At the ML-r²SCAN with HSE06's shift level, amorphous boron tin oxide (Sn/(B+Sn) = 0.29) (remark: a learned potential made the glass; this method failed a lab check) shows an estimated Tauc gap of 4.40 eV. At the ML-r2SCAN level, amorphous S-Zr-Se (32 at.% Zr and 25 at.% Se, balance S) (remark: a learned potential made the glass) shows a static dielectric constant of 20.4. At the ML-r2SCAN level, a neutral Nb vacancy in ScNb$_7$ in R-3m, #166 (Nb-rich conditions) shows a defect formation energy of 2.22 eV. At the ML-r²SCAN+rVV10 level, amorphous Hf30Te62Se8 (remark: a learned potential made the glass) shows a Young's modulus of 31.9 GPa. At the ML-HSE06 level, amorphous Se75Mg25 oxide (remark: a learned potential made the glass) shows an estimated gap with tail states of 4.39 eV. According to ML-HSE06 + spin-orbit coupling, the In$_{0.0625}$Al$_{0.875}$Ga$_{0.0625}$N/In$_{0.25}$Al$_{0.5}$Ga$_{0.25}$N interface, pseudomorphic on GaN(0001) (remark: this method failed a lab check) has an electron barrier from the first layer into the second of -1.06 eV. According to ML-r2SCAN, one sulfur and one zinc atom with their lattice sites swapped in Zn$_5$SSe$_4$ in I-4m2, #119 (charge: 0) has an energy to exchange two nearby atoms of 6.21 eV. According to ML-HSE06, a Cl atom occupying an O lattice site in BaSnO$_3$ (barium tin oxide) in Pm-3m, #221 (remark: further charges may be stable) has a transition level above valence band (+1/0) of 2.54 eV. According to ML-r2SCAN, La2Mg4PtCu in Imma has an estimated band gap of 0.00 eV. According to ML-r²SCAN with HSE06's shift, amorphous SrTeZnMgON (14.6 at.% Sr, 13.6 at.% Te, 10.3 at.% Zn, 8.5 at.% Mg, 37.6 at.% O and 15.4 at.% N) (remark: a learned potential made the glass; this method failed a lab check) has an estimated Tauc gap of 3.04 eV. At the ML-r²SCAN with HSE06 band edges level, a film of CaAu$_5$ on GaN(0001) (remark: this method failed a lab check) shows an electron barrier of 1.06 eV. At the ML-r2SCAN level, Nb$_3$Cu$_4$Si$_4$ in Immm, #71 shows an energy of formation of -0.37 eV/atom. According to ML-r2SCAN, a neutral O vacancy in Ca$_2$HfTiO$_6$ in P2$_1$/m, #11 (O-rich conditions) has a defect formation energy of 6.15 eV. At the ML-r2SCAN level, Cs$_2$NaInSe$_3$ in Cmme, #67 shows a hole mass of 2.59 m_e. According to ML-r2SCAN, crystalline WMgC2 on amorphous ZrO2 (remark: a learned potential made the glass) has a unrelaxed work of separation of 2.20 J/m². At the ML-r2SCAN level, NaTc$_3$N$_4$ in P6$_3$/mmc, #194 shows a shear modulus of 119 GPa.